Surrogate-model predictions

crystal, method, remark, work of interfacial separation [J/m2]
Ti(0001) [P6_3/mmc]/NiSb(0001) [P6_3/mmc], ML-estimated r²SCAN+rVV10, -, 4.36
Al(100) [Fm-3m]/AlInAs2(001) [P-4m2] [zincblende (100)], ML-estimated r²SCAN+rVV10, this method failed a lab check: work of separation, 1.16
Al(100) [Fm-3m]/PtGeSe(100) [Pca2_1], ML-estimated r²SCAN+rVV10, this method failed a lab check: work of separation, 1.67
Ru7B3(0001) [P6_3mc]/Ag(111) [Fm-3m], ML-estimated r²SCAN+rVV10, -, 3.01
Ca4P2O(001) [I4/mmm]/BeF2(10-11) [P3_121], ML-estimated r²SCAN+rVV10, -, 0.89
B13C2(01-12) [R-3m]/Al(111) [Fm-3m], ML-estimated r²SCAN+rVV10, -, 2.75
NiSb(10-10) [P6_3/mmc]/NbSe2(0001) [P6_3/mmc], ML-estimated r²SCAN+rVV10, -, 0.52
Co2MnGa(100) [Fm-3m]/Hf3AlN(001) [Cmcm], ML-estimated r²SCAN+rVV10, -, 4.42